Properties predicted by machine learning for possibly hypothetical materials (not calculations):

ML-HSE06 run on BaMgF4 (110) surface (Cmc2_1), from the bulk band edges finished: ionization energy = 8.9 eV
ML-r²SCAN run on BiAuO3 (Pnma), (100) surface, from the bulk band edges finished: ionization energy = 5.9 eV
ML-HSE06 run on La5V2O12 (100) surface (C2), from the bulk band edges finished: ionization energy = 3.3 eV
ML-r²SCAN run on Ag3AsO4 (Pmn21), (120) surface, from the bulk band edges finished: ionization energy = 6.0 eV
ML-r²SCAN run on orthorhombic La2TiO5 (001) surface, from the bulk band edges finished: ionization energy = 5.4 eV
ML-r²SCAN run on Mg6Te3S2O (0001) surface (R-3m), from the bulk band edges finished: ionization energy = 5.3 eV
ML-r²SCAN run on SrBiO3 (111) surface (C2/m), from the bulk band edges finished: ionization energy = 4.9 eV
ML-r²SCAN+rVV10 run on Tl5Te2Br (001) surface (I4/mcm), from the bulk band edges finished: ionization energy = 4.1 eV
ML-r²SCAN run on Mg3Nb2S8 (20-1) surface (C2/m), from the bulk band edges finished: ionization energy = 6.5 eV
ML-HSE06 run on Ba2SrCdSe4 (P2/m), (20-1) surface, from the bulk band edges finished: ionization energy = 4.8 eV
ML-r²SCAN run on GaPO3S (20-1) surface (P1), from the bulk band edges finished: ionization energy = 8.3 eV
ML-HSE06 run on CrLiW2O8 (100) surface (P-1), from the bulk band edges finished: ionization energy = 7.7 eV
ML-r²SCAN+rVV10 run on Ag2HgGeTe3S (P1), (10-2) surface, from the bulk band edges finished: ionization energy = 5.3 eV
ML-HSE06 run on Ag2Bi2Al2O3F8 (0001) surface (P-62c), from the bulk band edges finished: ionization energy = 6.4 eV
ML-r²SCAN run on ScNbMoO7 (30-2) surface (P2_1), from the bulk band edges finished: ionization energy = 8.3 eV
ML-r²SCAN run on Y2As4O9 (001) surface (P-1), from the bulk band edges finished: ionization energy = 5.9 eV
ML-r²SCAN run on Zn5OS4 (001) surface (I-4), from the bulk band edges finished: ionization energy = 5.9 eV
ML-HSE06 run on MgInTeI (10-17) surface (R3m), from the bulk band edges finished: ionization energy = 5.0 eV
ML-HSE06 run on Sr2La2Zr2As4O15 (110) surface (C222), from the bulk band edges finished: ionization energy = 5.8 eV
ML-r²SCAN+rVV10 run on MgBeSe2 (P-4m2), (001) surface, from the bulk band edges finished: ionization energy = 6.0 eV
ML-r²SCAN run on CaSrNF (R3m), (0001) surface, from the bulk band edges finished: ionization energy = 3.4 eV
ML-r²SCAN+rVV10 run on CaTeS3 (101) surface (Pnma), from the bulk band edges finished: ionization energy = 5.6 eV
ML-HSE06 run on LiInTeS (010) surface (Cc), from the bulk band edges finished: ionization energy = 6.2 eV
ML-HSE06 run on ReTcAg2O8 (Cc), (010) surface, from the bulk band edges finished: ionization energy = 7.7 eV
ML-HSE06 run on SrMgAsF (101) surface (P4/nmm), from the bulk band edges finished: ionization energy = 4.1 eV
ML-r²SCAN run on Sr2InAlO5 (Pbcm), (100) surface, from the bulk band edges finished: ionization energy = 5.7 eV
ML-HSE06 run on LaSb3O9 (100) surface (Cmcm), from the bulk band edges finished: ionization energy = 8.6 eV
ML-HSE06 run on Sr4Hf3TiO12 (01-2) surface (P-1), from the bulk band edges finished: ionization energy = 7.1 eV
ML-HSE06 run on LaIrF6 (111) surface (Fm-3m), from the bulk band edges finished: ionization energy = 6.9 eV
ML-HSE06 run on Mn2MoO6 (110) surface (Pca2_1), from the bulk band edges finished: ionization energy = 7.4 eV
ML-HSE06 run on BeMnSe2 (001) surface (I-42d), from the bulk band edges finished: ionization energy = 7.3 eV
ML-HSE06 run on Mg3Se2S (312) surface (I-4), from the bulk band edges finished: ionization energy = 6.9 eV